Estimates, from a fitted model

# ML-estimated Young modulus [GPa]; ML-estimated melting point T_m [kelvin]
TiNiAs (space group F-43m, No. 216) | 190 1700
Nb0.48Cr0.52Ga | 202 1500
Ce0.04Zr0.96C0.94 | 377 3500
Ba2LiInGe2 (space group Pnma) | 59 1200
Fe0.5V0.5C0.88 | 341 1900
Er2Ce2O7 | 205 2500
C4Hf2NV3 | 405 2800
Li2Y3Pd4 | 67 1200
MgB1.87Ni0.13 | 248 1800
Sm3NbO7 | 184 2300
ordered AgAlTe0.5Se1.5 (space group C2, No. 5) | 48.1 1200
HfCoP0.4Sb0.6 | 231 2000
Si2B2O | 245 1700
Ti0.91Ga0.09 | 130 1600
SiNbTaTiZrC5 | 355 2600
Mn2SnC4S4 (space group P-1, No. 2) | 36.0 960
Ag0.65Sn0.35 (space group P6_3/mmc, No. 194) | 62 780
Ta1.24Mn1.76 | 251 1900
IrIn2 (space group P6222) | 133 1400
La5.05Fe16Ge7.95 | 126 1500
Ti0.89Al0.11N | 452 2800
Fe3C0.4O0.6 | 152 1400
CeIr | 77 1800
HoAgAs2 | 104 1400